Surrogate-model predictions for possibly hypothetical materials.

formula; space group; method; total infrared intensity [km/mol]
YGaGe2O7; C2/m; ML-r²SCAN+U and HSE06; 7686
Ba3Ca3Si2O10; P63mc; ML-DFT (r2SCAN); 12346
Cs2KNaTe2; Ibam; ML-r²SCAN+rVV10 and r²SCAN; 502
LaGdO3; C2/c; ML-DFT (r2SCAN); 4260
Sr5Nb2O10; C2; ML-DFT (r2SCAN); 14792
In2Ga3Hg5Te10; P4/n; ML-DFT (r2SCAN); 2634
Sr2YInTe5; Cmc21; ML-r²SCAN+rVV10 and r²SCAN; 1810
K6OCl4; R-3c; ML-r²SCAN+rVV10 and r²SCAN; 1681
K3Tb(PO4)2; P21/m; ML-DFT (r2SCAN); 8044
V6Cu3Ge8S14F40; P-1; ML-r²SCAN+rVV10 and HSE06; 14216
CsTmZnTe3; Cmcm; ML-r²SCAN+rVV10 and r²SCAN; 751
LiScO3; R3c; ML-DFT (r2SCAN); 3417
La3BeIrS7; P63; ML-r²SCAN and HSE06; 5626
KNaGdVO5; P-1; ML-r²SCAN and HSE06; 5495
SrTiSi4O10; P4/ncc; ML-r²SCAN+U and HSE06; 12776
Zn3(BO3)2; Pnnm; ML-PBEsol+U; 8102